crystal  functional  interface energy [J/m²]
Mg2Y/Si(110) interface  ML-r²SCAN  -0.22
VN/InP(110) interface  ML-r²SCAN  0.99
CuAl/6H-SiC(0001) interface  ML-r²SCAN  1.99
TaNi3/Si(111) interface, with segregated B  ML-r²SCAN  0.27
TiIr/H-terminated diamond(001) interface  ML-r²SCAN  2.13
TaPd3/ZnS(001) interface  ML-r²SCAN  1.10
ScNiSi/InAlAs2(001) interface  ML-r²SCAN  0.31
TaIr on ZnTe(001)  ML-r²SCAN  1.40
ZrB12/CdS(10-10) interface  ML-r²SCAN  1.38
ScCu on CdSe(000-1)  ML-r²SCAN  -1.38
AuCu on Si(111)  ML-r²SCAN  0.56
Nb/Cd2SeTe(110) interface  ML-r²SCAN  0.44